Na2ThP2 in P-3m1, trigonal | ML-DD-r2SCANH with spin-orbit coupling | predicted E_gap: 2.10 eV
AgCsOsBr6 in P-31c, trigonal | ML-HSE06 | predicted E_gap: 1.18 eV